Estimated by a model fitted to DFT

Formula & Functional & Remark & Work of separation [J/m²] \\
\hline
FeSi$_2$(110) (Cmce) with a LaGa$_2$(0001) (P6/mmm) overlayer & surrogate r2SCAN+rVV10 & this method failed a lab check: work of separation & 2.74 \\
C2/m Hf2Te(100) on Fm-3m Li2Se(111) & surrogate r2SCAN+rVV10 & this method failed a lab check: work of separation & 0.59 \\